Within ML-PBEsol, NaGaO2 (P21/c) (remark: without LO-TO splitting) is found to have a maximum zone-center phonon frequency (no LO-TO splitting) of 739 cm⁻¹.
Within ML-r²SCAN, orthorhombic KSiH3 (Pnma, orthorhombic) (remark: without LO-TO splitting) is found to have a maximum zone-center phonon frequency (no LO-TO splitting) of 2027 cm⁻¹.
hexagonal CuZn2Na4CsF14 (P63/mmc, hexagonal) was studied in ML-r²SCAN (remark: without LO-TO splitting), where its maximum zone-center phonon frequency (no LO-TO splitting) equals 590 cm⁻¹.
Within ML-r²SCAN, monoclinic Al6ZnOs4Si (P2, monoclinic) (remark: without LO-TO splitting) is found to have a maximum zone-center phonon frequency (no LO-TO splitting) of 482 cm⁻¹.
rhombohedral SrFe2O7B2 (R32, rhombohedral) was studied in ML-r2SCAN+U (remark: without LO-TO splitting), where its maximum zone-center phonon frequency (no LO-TO splitting) equals 1264 cm⁻¹.
monoclinic SnPdCa2O6 (P21/c, monoclinic) was studied in ML-r²SCAN (remark: without LO-TO splitting), where its maximum zone-center phonon frequency (no LO-TO splitting) equals 694 cm⁻¹.
Cs2Pd3US6 (Fmmm) was studied in ML-r2SCAN+rVV10 (remark: without LO-TO splitting), where its maximum zone-center phonon frequency (no LO-TO splitting) equals 356 cm⁻¹.
Ag4SbSe5 (I4/m) was studied in ML-r²SCAN (remark: without LO-TO splitting), where its maximum zone-center phonon frequency (no LO-TO splitting) equals 170 cm⁻¹.
monoclinic Ho3LaS6 (P21/m, monoclinic) was studied in ML-r²SCAN (remark: without LO-TO splitting), where its maximum zone-center phonon frequency (no LO-TO splitting) equals 339 cm⁻¹.
Within ML-r2SCAN+U, triclinic Bi2NiVNbO8 (P-1, triclinic) (remark: without LO-TO splitting) is found to have a maximum zone-center phonon frequency (no LO-TO splitting) of 759 cm⁻¹.
Within ML-r²SCAN, Cs2(H3PI4)(SeI4) (Pc) (remark: without LO-TO splitting) is found to have a maximum zone-center phonon frequency (no LO-TO splitting) of 1576 cm⁻¹.
Within ML-r²SCAN, Ba(SSiN)Cl (P21/m) (remark: without LO-TO splitting) is found to have a maximum zone-center phonon frequency (no LO-TO splitting) of 1056 cm⁻¹.
orthorhombic ScLaO3 (Pnma, orthorhombic) was studied in ML-r²SCAN (remark: without LO-TO splitting), where its maximum zone-center phonon frequency (no LO-TO splitting) equals 675 cm⁻¹.
Zn2As2O7 (C2/c) was studied in ML-r²SCAN (remark: without LO-TO splitting), where its maximum zone-center phonon frequency (no LO-TO splitting) equals 947 cm⁻¹.
trigonal Ba3Ge6O6C3N10 (P3, trigonal) was studied in ML-PBE0 (remark: without LO-TO splitting), where its maximum zone-center phonon frequency (no LO-TO splitting) equals 2357 cm⁻¹.
rhombohedral Au2Sc3Sb7 (R-3m, rhombohedral) was studied in ML-r²SCAN (remark: without LO-TO splitting), where its maximum zone-center phonon frequency (no LO-TO splitting) equals 214 cm⁻¹.